Crystal & Theory & Remark & W_sep [J/m2] \\
\hline
WS₂(0001)/TlBiSe₂(0001) (R3̄m) stack & ML-r2SCAN+rVV10 & this method failed a lab check & 0.2 \\